Machine-learning estimates, not calculations

Ti(0001) on top of MoO₃(100) (molybdite type) by ML-estimated r2SCAN+rVV10 (remark: this method failed a lab check: a work of adhesion's change between two substrates) -> interfacial work of separation 4.89 J/m²
Pt₃Sn(111) on top of TaN(11−20) (ε-TaN structure) by ML-estimated r2SCAN+rVV10 (remark: this method has passed no lab check, and failed one on pairs that react) -> interfacial work of separation 1.46 J/m²
rhombohedral RbSmSe₂(10-14)/cubic TiPtGe(110) by ML-estimated r2SCAN+rVV10 -> interfacial work of separation 1.22 J/m²
Pm-3m MgAu(111) on Pm-3m HoTl(111) by ML-estimated r2SCAN+rVV10 -> interfacial work of separation 2.2 J/m²
cubic NbRh₃(100)/cubic ScNi₂(110) by ML-estimated r2SCAN+rVV10 -> interfacial work of separation 4.48 J/m²
monoclinic Pt₆Si₅(001)/rhombohedral KYS₂(0001) by ML-estimated r2SCAN+rVV10 (remark: this method failed a lab check: work of separation) -> interfacial work of separation 0.4 J/m²
hexagonal Zr₃Al₃C₅(0001)/orthorhombic Y₃Ge₅(001) by ML-estimated r2SCAN+rVV10 -> interfacial work of separation 2.16 J/m²
P-6m2 NbN(10-11) on Cmc21 MoP2(010) by ML-estimated r2SCAN+rVV10 -> interfacial work of separation 2.58 J/m²
trigonal GeO₂(10-11)/rhombohedral AlF₃(11-20) by ML-estimated r2SCAN+rVV10 -> interfacial work of separation 1.01 J/m²
I4/m Nb5Se4(100) on Immm Nb3B4(001) by ML-estimated r2SCAN+rVV10 -> interfacial work of separation 1.82 J/m²
cubic Ir₃Ge₇(110)/cubic Co(100) by ML-estimated r2SCAN+rVV10 -> interfacial work of separation 3.38 J/m²
Fddd TiSi2(010) on P63/mmc Re(0001) by ML-estimated r2SCAN+rVV10 -> interfacial work of separation 4.73 J/m²
tetragonal TiAl₃(101)/cubic Pt(111) by ML-estimated r2SCAN+rVV10 -> interfacial work of separation 5.1 J/m²
rhombohedral Ni₃Se₂(01-12)/tetragonal V₈N(110) by ML-estimated r2SCAN+rVV10 -> interfacial work of separation 4.05 J/m²
orthorhombic SrGa₂Te₄(010)/cubic K₂PdCl₆(111) by ML-estimated r2SCAN+rVV10 -> interfacial work of separation 0.49 J/m²
Cmcm NiB(010) on Pm-3n V3Sb(110) by ML-estimated r2SCAN+rVV10 -> interfacial work of separation 4.25 J/m²
cubic Ni(100)/cubic FeNi₃(110) by ML-estimated r2SCAN+rVV10 -> interfacial work of separation 4.53 J/m²
I-42m Cu2CdGeTe4(001) on Pa-3 ZnSe2(100) by ML-estimated r2SCAN+rVV10 -> interfacial work of separation 0.5 J/m²
tetragonal PaAs₂(001)/W(111) (Im-3m) by ML-estimated r2SCAN+rVV10 -> interfacial work of separation 2.79 J/m²
cubic HoS(100)/cubic TmIn₃(110) by ML-estimated r2SCAN+rVV10 -> interfacial work of separation 1.26 J/m²
monoclinic CoGe(001)/tetragonal SrHBr(001) by ML-estimated r2SCAN+rVV10 (remark: this method failed a lab check: work of separation) -> interfacial work of separation 0.63 J/m²
cubic SrTiO₃(100)/tetragonal MgGeP₂(100) by ML-estimated r2SCAN+rVV10 -> interfacial work of separation 0.86 J/m²
orthorhombic AuSn₄(010)/trigonal SiTe₂(0001) by ML-estimated r2SCAN+rVV10 -> interfacial work of separation 0.51 J/m²
Im-3m Nb(110) on P21/c La2Si2O7(001) by ML-estimated r2SCAN+rVV10 (remark: this method failed a lab check: work of separation) -> interfacial work of separation 1.44 J/m²
rhombohedral Y₂C(0001)/orthorhombic Pd₂B(110) by ML-estimated r2SCAN+rVV10 -> interfacial work of separation 2.97 J/m²
Pmmn Cu3Ge(001) on P21/c Co2Al9(101) by ML-estimated r2SCAN+rVV10 -> interfacial work of separation 2.7 J/m²
orthorhombic NiSi(111)/tetragonal Mo₃B₂(100) by ML-estimated r2SCAN+rVV10 -> interfacial work of separation 5.22 J/m²
orthorhombic ZrPtGe(001)/monoclinic MgGeO₃(11-1) by ML-estimated r2SCAN+rVV10 (remark: this method failed a lab check: work of separation) -> interfacial work of separation 1.92 J/m²
orthorhombic Cu₃Sn(001)/cubic LaPt₂(100) by ML-estimated r2SCAN+rVV10 -> interfacial work of separation 2.45 J/m²
hexagonal Pt₂Si₃(10-10)/orthorhombic PbZrO₃(100) by ML-estimated r2SCAN+rVV10 (remark: this method failed a lab check: work of separation) -> interfacial work of separation 1.21 J/m²
TiSi₂(021) (Cmcm)/orthorhombic MoO₃(100) by ML-estimated r2SCAN+rVV10 (remark: this method failed a lab check: work of separation) -> interfacial work of separation 1.72 J/m²
rhombohedral SrSn₂As₂(0001)/rhombohedral IrF₃(0001) by ML-estimated r2SCAN+rVV10 (remark: this method failed a lab check: work of separation) -> interfacial work of separation 1.84 J/m²